Within ML-r²SCANh, tetragonal Ti2Lu2O5Se2 in I4/mmm is found to have a predicted band-gap energy of 1.34 eV.